{"formula": "rhombohedral SrYb₂Y₄SnSe₁₂", "sg": "R3, No. 146", "xc": "ML-r2SCAN", "cohesive energy [eV/atom]": 4.59}
{"formula": "SnSi31O64", "sg": "C2", "xc": "ML-r2SCAN", "cohesive energy [eV/atom]": 6.43}
{"formula": "orthorhombic Sr₂Ti₇O₁₆", "sg": "Cmmm, No. 65", "xc": "ML-r2SCAN", "cohesive energy [eV/atom]": 6.69}
{"formula": "triclinic La₂₇CrIr₁₇", "sg": "P1, No. 1", "xc": "ML-r2SCAN", "cohesive energy [eV/atom]": 5.82}
{"formula": "tetragonal VCr₃Rh₁₂", "sg": "P4/mmm, No. 123", "xc": "ML-r2SCAN", "cohesive energy [eV/atom]": 5.22}
{"formula": "tetragonal Ta₅Co₄P₄", "sg": "I4/m, No. 87", "xc": "ML-r2SCAN", "cohesive energy [eV/atom]": 6.32}
{"formula": "orthorhombic Y₂NiGe", "sg": "Amm2, No. 38", "xc": "ML-r2SCAN", "cohesive energy [eV/atom]": 4.90}
{"formula": "RbCs2Cu2F7", "sg": "I4/mmm", "xc": "ML-r2SCAN", "cohesive energy [eV/atom]": 3.76}
{"formula": "hexagonal FrKRbBiTe₄", "sg": "P6̄2m, No. 189", "xc": "ML-r2SCAN+rVV10", "cohesive energy [eV/atom]": 2.69}
{"formula": "triclinic Cu₂InGaPa₂Se₂", "sg": "P1̄, No. 2", "xc": "ML-r2SCAN+rVV10", "cohesive energy [eV/atom]": 4.84}
{"formula": "rhombohedral K₂CrTe₃O₁₂", "sg": "R3̄m, No. 166", "xc": "ML-r2SCAN", "cohesive energy [eV/atom]": 4.02}
{"formula": "orthorhombic VAlZn", "sg": "F222, No. 22", "xc": "ML-r2SCAN", "cohesive energy [eV/atom]": 3.40}